Estimates, from a fitted model

Columns: ML-estimated modulus of compression [GPa]; ML-estimated melting point [K]
SbTeBr: 22.9, 670
Li2La3O7: 108, 1600
YNi3P: 147, 1500
EuHO2: 97, 1500
CeRhSn5 (P4/mmm): 80, 1300
AlB4: 185, 1700
Cs2Zn3O4: 63, 1400
Sc0.31Zr0.69F3.5: 71, 1300
ZrAsSe: 104, 1800
Fe0.998Ba0.002CO3: 116, 1200
YErO3: 154, 2500
LaHS2: 49.7, 1200
Co3Ge: 192, 1400
InIO2F2: 36.8, 860
ZnHf4H10 (#109): 115, 1200